compound	symmetry	functional	remark	result
Ga2Fe15Co3Si12C	P4/mmm	ML-r2SCAN, quasi-harmonic to first order	-	direction-averaged linear expansion coefficient α_L(300 K) computed with the r2SCAN functional 8.9 ppm/°C
LaInO3(010) covered by Fe(110)	-	ML-r2SCAN+rVV10	this method failed a lab check	work of separation W_sep 2.78 J m-2